Wherever a method is named below, the value is a machine-learned estimate of what it would give, not a calculation or measurement. Some random noise has been added.

With exchange and correlation described by ML-predicted r2SCAN, the relaxed work of separation (impurity left on the energetically preferred surface) for Ti(0001) on rock salt-type HfC(001) with 3.7 atoms of H per square nanometre trapped beneath the film (remark: not checked against measurements) is 2.58 J/m².
The work of adhesion (energy per area to part the interface into relaxed surfaces, leaving the impurity where the energy is lower) that ML-predicted r2SCAN assigns to an interface holding O at 1/2 monolayer coverage between Cu(001) and CaF2(111) (fluorite structure) (remark: not checked against measurements) is 0.3 J/m².
The entry for the Os(0001)/Fe2P-type Pd2Si(11-21) interface after the addition of an amount of Cl equivalent to 1/4 ML (remark: this method has passed no lab check, and failed one on pairs that react) records the ML-predicted r2SCAN+rVV10 interfacial work of separation as 1.5 J/m2.
[ML-predicted r2SCAN] The interfacial work of separation (both surfaces relaxed, impurity retained by the one that binds it more strongly) for K(110) in contact with FeB-type TiSi(001) across an interface containing 1.14 ML of O (remark: not checked against measurements) is 1.37 J/m².
Q: What is the ML-predicted r2SCAN relaxed adhesion energy (work per area to split the interface, minimized over which surface keeps the impurity) for Ta(110) on Ti5Si3(10-10) (Mn5Si3 structure) with N at an areal density of 4.0 nm^-2 between them (remark: not checked against measurements)? A: 3.9 J/m2.
ML-predicted r2SCAN+rVV10 work of separation for WSi2(101) (molybdenum disilicide structure) covered first with 1.3e15 atoms/cm² of C and then with W(110) (remark: this method has passed no lab check, and failed one on pairs that react): 3.2 J/m2.
System: the Os(0001)-on-B-ended aluminium diboride-type NbB2(0001) interface carrying a sheet density of 5.2e14 S atoms per cm² (remark: this method has passed no lab check, and failed one on pairs that react); functional: ML-predicted r2SCAN+rVV10; interfacial work of separation (both surfaces relaxed, impurity retained by the one that binds it more strongly): 0.4 J/m2.
Next is an interface holding an amount of Si equivalent to 2/3 ML between NiAl(110) and α-MoB-type WB(112) (remark: this method has passed no lab check, and failed one on pairs that react), where ML-predicted r2SCAN+rVV10 puts the relaxed separation work (lower of the values for leaving the impurity on the film or on the substrate) at 2.2 J/m2.
Note that the ML-predicted r2SCAN+rVV10 relaxed film-substrate work of separation for Ag(001) on TiC(001) (rock salt structure) with S at a dose of 1.3e15 cm^-2 where the two meet (remark: this method has passed no lab check, and failed one on pairs that react) is 1.19 J/m2.
As for W(110) on rock salt-type TiC(110) with Si at 7.6 atoms per nm² where the two meet (remark: this method has passed no lab check, and failed one on pairs that react), the work of separation (relaxed, with the impurity staying on whichever surface gives the lower energy) with ML-predicted r2SCAN+rVV10 comes out at 3.32 J/m2.
For a layer of Ag(111) on a substrate of N-ended Ta2N(11-21) (ε-Fe2N structure) with a sheet density of 3.9e14 N atoms per cm² sandwiched between them (remark: this method has passed no lab check, and failed one on pairs that react), we find the ML-predicted r2SCAN+rVV10 interfacial work of separation to be about 1.2 J/m2.
System: the Cu(111)/ZrO2-ended BaZrO3(001) (cubic perovskite structure) interface with 1.9 O atoms per square nanometre (remark: this method failed a lab check: a work of adhesion's change between two substrates); functional: ML-predicted r2SCAN+rVV10; relaxed interfacial work of separation: 1.5 J/m2.
The table lists the ML-predicted r2SCAN relaxed separation work for In(101) on Al-ended AlB2(0001) (aluminium diboride structure) with a sheet density of 8.6e14 F atoms per cm² trapped beneath the film (remark: not checked against measurements) as about 0.29 J/m2.
Result for V(110) deposited over F at 7.8 atoms per nm² on fluorite-type PbF2(111) (remark: this method failed a lab check: a work of adhesion's change between two substrates), ML-predicted r2SCAN+rVV10 level, relaxed separation work: 1.4 J/m2.
The ML-predicted r2SCAN+rVV10 value of the impurity-modified work of separation for the Sn(100)/Nb-ended Nb2AlC(0001) (211 MAX structure) interface with an amount of Si equivalent to 1/2 ML (remark: this method has passed no lab check, and failed one on pairs that react) is 2.1 J/m2.
In the case of Au(001) on TaN-ended ε-Fe2N-type Ta2N(10-11) with 4.9e14 atoms/cm² of Mg trapped beneath the film (remark: not checked against measurements), the impurity-modified work of separation from ML-predicted r2SCAN is 1.7 J/m².
